ML-DFT (r2SCAN) predicts that Zn4P6N12S(100) surface (I-43m) has a VBM depth below vacuum of 5.55 eV.